Task: estimate the ML-r²SCAN+rVV10 result for P21/c PrCuS2(001) on I4/mmm Ca4As2O(001) (remark: this method failed a lab check).
Answer: work of separation 0.91 J/m2

Q: What does ML-RPBE give for the (0001) surface of Ti4SiGaC2 [P-6m2]?
A: The E$_{ads}$(O) from RPBE is -3.18 eV.

Task: estimate the ML-r2SCAN meta-GGA result for triclinic AlTlLa$_2$C$_2$O$_{10}$ [P-1, No. 2].
Answer: shear modulus G 41.0 GPa

Task: estimate the ML-r2SCAN meta-GGA result for hexagonal TcSrO$_3$ [P6$_3$/mmc, No. 194] (remark: without LO-TO splitting).
Answer: top zone-centre optical mode 789 1/cm

Task: estimate the ML-r²SCAN+rVV10 with HSE06 band edges result for P-3m1 NiTe2(0001) on P-3m1 Mg3Sb2(0001), fit 2 (remark: this method failed a lab check).
Answer: φ$_{Bn}$ 0.60 eV

Task: estimate the ML-r²SCAN+U result for monoclinic NiP$_4$O$_{11}$ [P2$_1$/c, No. 14] (remark: without LO-TO splitting).
Answer: top zone-centre optical mode 1389 1/cm

Q: What does ML-r²SCAN+rVV10 give for amorphous Ge15Sb5Se74Te6 (remark: a learned potential made the glass)?
A: The ρ is 4.43 g cm⁻³.

Task: estimate the ML-r²SCAN+U result for hexagonal YNi$_2$Ba$_3$O$_9$ [P6$_3$/mmc, No. 194].
Answer: formation energy per atom -2.35 eV/atom

Q: What does ML-HSE06 hybrid DFT give for the (10-17) face of rhombohedral In$_2$Y$_3$Sr$_3$H$_3$O$_{12}$ [R-3m, No. 166] (from the bulk band edges)?
A: The E$_{vac}$ − E$_{VBM}$ is 5.97 eV.

Q: What does ML-r²SCAN+rVV10 with HSE06 band edges give for the Mo (111)/1L-PdS$_2$ junction (remark: this method failed a lab check)?
A: The φ$_{Bn}$ is 1.27 eV.

Q: What does an ML model of the study of adsorption in HSE06+D4 (starting from r²SCAN's structures) give for the (1 1 0) face of cubic AuNiSb [F-43m, No. 216]?
A: The O adsorption energy (HSE06+D4) is 1.34 eV.

Task: estimate the ML-r²SCAN+rVV10 result for trigonal HAsGe [P3m1, No. 156].
Answer: predicted E$_{gap}$ 1.13 eV

Task: estimate the ML-r2SCAN meta-GGA result for a dilute Ga solute in Ru [P63/mmc].
Answer: impurity solution energy relative to its pure element -0.06 eV

Task: estimate the ML-r²SCAN+rVV10 result for the Mo (110)/1L-InSe junction.
Answer: rigid work of separation 4.13 J/m2

Q: What does ML-DD-RSH-CAM with spin-orbit coupling give for Fr2KGdI6 [Fm-3m]?
A: The predicted E$_{gap}$ is 5.52 eV.

Task: estimate the ML-r2SCAN meta-GGA result for non-crystalline B$_9$Fe$_{52}$Ni$_{21}$P$_{18}$ (remark: a learned potential made the glass).
Answer: formation energy -0.14 eV/atom

Q: What does ML-r²SCAN+rVV10 with HSE06 band edges give for the chlorine vacancy in triclinic NbI$_2$Cl$_2$ [P-1, No. 2] (remark: further charges may be stable)?
A: The trap level E$_t$ − E$_v$ (+1/0) is 0.98 eV.

Q: What does ML-r²SCAN+rVV10 give for bilayer ZrSeTe (remark: this method failed a lab check)?
A: The work of separation is 0.300 J/m2.

Task: estimate the ML-r²SCAN+U and HSE06 result for monoclinic WRb$_3$O$_4$ [P2/m, No. 10].
Answer: ε$_∞$ 2.91

Task: estimate the ML-r²SCAN+rVV10 result for the Ru (11-20)/1L-antimonene junction.
Answer: rigid work of separation 4.67 J/m2

Task: estimate the ML-r2SCAN meta-GGA result for Y6Mn2Ag9Ir8 [I-4m2].
Answer: shear modulus G 46.7 GPa

Q: What does ML-r2SCAN meta-GGA give for the (2 2 1) face of orthorhombic SnMg$_5$Sc$_6$ [Cmmm, No. 65]?
A: The energy of oxygen adsorption with the regularized-restored SCAN (r²SCAN) functional is -3.78 eV.

Q: What does an ML model of a dielectric-dependent hybrid + spin-orbit coupling give for β-Al$_{0.25}$In$_{0.5}$Ga$_{1.25}$O$_3$/β-AlGaO$_3$, pseudomorphic on β-Ga$_2$O$_3$(001) (remark: this method failed a lab check)?
A: The valence band discontinuity ΔE$_v$ (positive if higher in β-Al$_{0.25}$In$_{0.5}$Ga$_{1.25}$O$_3$) is 0.30 eV.

Task: estimate the ML-r2SCAN meta-GGA result for Be3Nb7Al7Si2O35 [P2/c].
Answer: effective mass of electrons 2.8 m_0